Surrogate-model predictions

Calculations on C2/m TaSb2(10-1) on Cmcm InI(010) with estimated r2SCAN+rVV10 (remark: this method failed a lab check: work of separation) yield a work of separation of 0.46 J/m².